A fitted model's guesses (not simulated directly)

| Crystal | Functional | Interface dipole [eV] |
|---|---|---|
| rhombohedral Ti2O3(01-12)/monoclinic HfO2(10-1) junction | ML-r²SCAN+rVV10 | -0.19 |